ML-r2SCAN+rVV10 gives ZnSi2Se (R3m) a shear modulus of 45 GPa.
ML-r2SCAN+U predicts that Ba2CaRhW2F14 (C2/c) has a shear modulus of 22 GPa.
ML-r2SCAN meta-GGA gives Ti2Mn2VRhSi2 (P-4m2) a shear modulus of 133 GPa.
ML-r2SCAN meta-GGA predicts that Rh2B (Pbcn) has a shear modulus of 67 GPa.
ML-r2SCAN+D4 predicts that RbNbO3 (rubidium niobate) (C2) has a shear modulus of 24 GPa.
ML-r2SCAN meta-GGA gives Hf4TaIn3 (I4/mmm) a shear modulus of 48 GPa.
ML-r2SCAN meta-GGA predicts that CoY2Al3 (P4/mmm) has a shear modulus of 52 GPa.
ML-r2SCAN meta-GGA gives BaCaMn2O6 (P-31m) a shear modulus of 50 GPa.
ML-r2SCAN meta-GGA predicts that Ti3Mn3C2N (P4/nmm) has a shear modulus of 141 GPa.
ML-r2SCAN meta-GGA predicts that La8CoIrPt2 (C2/c) has a shear modulus of 13 GPa.
ML-r2SCAN+U gives YZr6FeN6O6 (P21/c) a shear modulus of 90 GPa.
ML-r2SCAN meta-GGA predicts that GaBN2 (Pm) has a shear modulus of 106 GPa.
ML-r2SCAN+rVV10 gives Cs3RbK4Br8 (R-3m) a shear modulus of 7 GPa.
ML-r2SCAN meta-GGA gives Y8CuAg2 (C2/m) a shear modulus of 24 GPa.
ML-r2SCAN meta-GGA gives Ba21Sr3Sc8O36 (C2/m) a shear modulus of 43 GPa.
ML-r2SCAN meta-GGA gives Mg2ZnAsN (P4/mmm) a shear modulus of 70 GPa.
ML-r2SCAN meta-GGA predicts that Pr2ScGaO6 (P21/c) has a shear modulus of 86 GPa.
ML-r2SCAN+U gives BaLa2Co3O9 (Cm) a shear modulus of 80 GPa.
ML-r2SCAN+rVV10 gives Ge3SnTe4 (P4/mmm) a shear modulus of 37 GPa.
ML-r2SCAN meta-GGA gives Sc2Mn2Si5Pd5 (P21/m) a shear modulus of 59 GPa.
ML-r2SCAN meta-GGA predicts that Eu5Ge3H (I422) has a shear modulus of 29 GPa.
ML-r2SCAN meta-GGA gives K2AgPdF6 (Fm-3m) a shear modulus of 16 GPa.
ML-r2SCAN meta-GGA predicts that K3TaNb2B6O18 (Pmn21) has a shear modulus of 31 GPa.
ML-r2SCAN meta-GGA predicts that Hf2NiIr5 (Pbam) has a shear modulus of 150 GPa.